{"compound": "Fm-3m Th(100)/P4_32_12 Y2Ge2O7(001)", "method": "ML-r2SCAN+rVV10", "remark": "this method failed a lab check", "work of separation [J/m²]": 2.78}
{"compound": "I4/mmm Ca2ZnN2(110)/Fm-3m Cs2PbCl6(100)", "method": "ML-r2SCAN+rVV10", "remark": "this method failed a lab check", "work of separation [J/m²]": 0.38}
{"compound": "Fm-3m MgO(100)/P2_12_12 Pd7Se4(010), coincidence cell 2", "method": "ML-r2SCAN+rVV10", "remark": "this method failed a lab check", "work of separation [J/m²]": 0.82}
{"compound": "Cmcm TiSi2(010)/P2/c InTaO4(010)", "method": "ML-r2SCAN+rVV10", "remark": "this method failed a lab check", "work of separation [J/m²]": 2.34}